compound & space group & method & remark & highest zone-center phonon [cm-1] \\
\hline
TiGa$_2$Se$_5$ & Pnnm, no. 58 & ML-r2SCAN meta-GGA & without LO-TO splitting & 320 \\
WCuZnO$_4$ & P4$_2$nm, no. 102 & ML-r²SCAN+U & without LO-TO splitting & 821 \\
SrCr2SnO6 & R3 & ML-r²SCAN+U & without LO-TO splitting & 688 \\
BaTiB$_2$O$_6$ & R$\bar{3}$, no. 148 & ML-r2SCAN meta-GGA & without LO-TO splitting & 1255 \\
benitoite (TiBaSi$_3$O$_9$) & - & ML-r2SCAN meta-GGA & without LO-TO splitting & 1130 \\
NpCuLiS$_3$ & Cmcm, no. 63 & ML-r2SCAN meta-GGA & without LO-TO splitting & 353 \\
IrPtSrO$_6$ & P312, no. 149 & ML-r2SCAN meta-GGA & without LO-TO splitting & 678 \\
GaTi$_4$C$_2$ & Pmma, no. 51 & ML-r2SCAN meta-GGA & without LO-TO splitting & 692 \\
In$_7$Te$_{10}$ & R32, no. 155 & ML-r²SCAN+rVV10 & without LO-TO splitting & 199 \\
NiCoF$_6$ & R$\bar{3}$, no. 148 & ML-r2SCAN meta-GGA & without LO-TO splitting & 607 \\
MnTh$_2$Ca$_2$NaSb$_5$ & P$\bar{1}$, no. 2 & ML-r²SCAN+rVV10 & without LO-TO splitting & 201 \\
Mo$_3$Sc$_2$O$_{12}$ & C2/c, no. 15 & ML-r2SCAN meta-GGA & without LO-TO splitting & 970 \\